Surrogate-model predictions

ML-estimated r2SCAN+rVV10 run on PtS(112) with a Cu3PSe4(010) overlayer finished: ideal work of separation (W_sep) = 0.9 J m⁻²